These calculated values have been blurred a little, so none is exact

approximate HSE06 run on 2H-WSe2 (P63/mmc), complex of Nb in place of one W atom and a missing W atom finished: -2/-3 transition level relative to the CBM (downward) = 0.62 eV
approximate HSE06 run on diamond cubic Si, extra C atom between lattice sites next to substitutional Al on the Si site (remark: Al_Si–C_i can rearrange into a lower defect) finished: transition level below conduction band (0/-1) = 0.05 eV
approximate HSE06 run on monoclinic HfO2 (P21/c), Ba_Hf-Ta_Hf pair (remark: the host may rearrange around Ba_Hf–Ta_Hf(+1)) finished: energy of the +1/-1 transition below the conduction band bottom = 4.38 eV
approximate HSE06 run on zircon-type ZrSiO4, P-on-Si substitution next to a vacancy on the O sublattice finished: +1/0 transition level relative to the CBM (downward) = 0.87 eV
approximate HSE06 run on 2H-WS2 (P63/mmc), vacant sulfur site paired with a missing sulfur atom (remark: v_S–v_S(-2) has its parts in two layers) finished: -1/-2 thermodynamic level below the CBM = -0.01 eV
approximate HSE06 run on bixbyite In2O3, N occupying one O site immediately neighbouring one Si atom in place of a host In atom (remark: the host may rearrange around N_O–Si_In(+2)) finished: energy of the +2/0 transition below the conduction band bottom = 1.04 eV
approximate HSE06 run on α-quartz SiO2, C on O's site next to S on O's site finished: depth of the +1/0 level below the CBM = 4.05 eV